Estimates, from a fitted model

Columns: ML-estimated band gap [eV]; ML-estimated Young's modulus [GPa]; ML-estimated relative permittivity
Mo0.99Re0.01Se2 | 1.4 81 13.8
NaMnAsO5 | 1.8 107 10.0
Sr2Ca0.9Ba0.1WO6 (I4/m, No. 87) | 3.6 150 18.3
Cd4Re2I3 | 1.5 37.4 13.2
V2S8Ni3 | 0.56 65 11.5
Li4ZnBr6 | 6.0 28.9 8.8
MgGa0.4Cr0.6O2 | 2.9 215 10.3
P63/mmc Mg0.3Zn0.7Se | 3.0 62 9.0
Pr2Be2SiO7 | 6.2 196 12.1
Sn(ReS3)2 | 1.2 78 15.7
Sn3Bi2S6 | 0.71 47.8 51
spinel Mg(ScTe2)2 | 1.4 47.5 15.3
LiHgSbO4 | 3.0 102 11.7
Mg1.9Co0.1Ge | 0.70 97 23.8
Rb2Re2Se5 | 1.1 25.7 10.3
Mn0.7Cu0.3Cl | 3.7 35.2 8.2